# Predictions of a model fitted to DFT for possibly hypothetical materials

Au$_{2}$Pd$_{2}$Mn [#12]
functional: ML-r2SCAN
plasma frequency: 5.09 eV